ML-r2SCAN+U predicts that InGaBi2O6 (R3) (temperature: 300 K) has a k_L (no isotope scattering) of 3.17 W/m-K.